# Properties predicted by machine learning for known or invented materials

ML-DFT (r2SCAN) run on LaPd3In2 (P6/mmm) finished: interband ε2 at 1.25 eV = 19.6
ML-DFT (r2SCAN) run on Y2V2N (P4/mbm) finished: stiffness coefficient c13 = 58 GPa
ML-DFT (r2SCAN) run on Sr2In4Sb2Pt2Au (I4_1md) finished: interband ε2 at 3 eV = 12.5
ML-DFT (r2SCAN) run on ErMoO4Cl (C2/m) finished: stiffness coefficient c12 = 40 GPa